Neither calculated nor measured, every value below is a machine-learned model's estimate of what the named method would find. Some random noise has been added.

The entry for H_Ge–Pt_i in diamond-cubic Ge (Fd-3m) records the ML-estimated DFT-HSE06 association energy (isolated defects minus complex) for neutral defects as 3.3 eV.
The ML-estimated DFT-HSE06 number for the cumulative binding energy of a vacancy decorated with one P and two In on adjacent substitutional sites in diamond cubic Si (Fd-3m) (remark: all defects neutral) is about 4.7 eV.
For a system consisting of the Ta-C pair (Ta_Si–C_Ge) in zinc-blende Si0.5Ge0.5 (an ordered alloy), the ML-estimated DFT-HSE06 binding energy of the complex for neutral defects (positive = bound) is 1.3 eV.
For a system consisting of the complex formed when Zr at an interstitial site joins a vacancy decorated with two Bi on adjacent substitutional sites in Si, the ML-estimated DFT-HSE06 trap binding energy (last interstitial only, all species neutral, positive if trapped) is about 2.0 eV.
In this work, the binding energy (positive if they attract) (between neutral defects) for a nearest-neighbor Fe(i)–S(i) pair in germanium at the ML-estimated DFT-HSE06 level is 1.2 eV.
Property: attachment energy (one extra neutral interstitial joining a neutral cluster, positive if bound); system: the Cl interstitial held at a complex of one vacancy and three Ge on adjoining lattice sites in diamond cubic Si; ML-estimated DFT-HSE06 value: 3.4 eV.
Q: What is the ML-estimated DFT-HSE06 binding energy of the complex (neutral pair from neutral constituents, > 0 is attractive) for a pair made of Cr at a substitutional site and In at a substitutional site in silicon? A: 0.5 eV.
What does ML-estimated DFT-HSE06 give for the association energy (positive means attraction) for neutral pair from neutral constituents of the complex formed by Si-site B and a Fe interstitial in zinc-blende Si0.5Ge0.5 (an ordered alloy)? 1.2 eV.
Turning to a boron–chromium defect pair (B(i)–Cr(Si)) in zinc blende Si0.5Ge0.5 (ordered alloy), the ML-estimated DFT-HSE06 binding energy (positive if they attract) (between neutral defects) amounts to 2.98 eV.
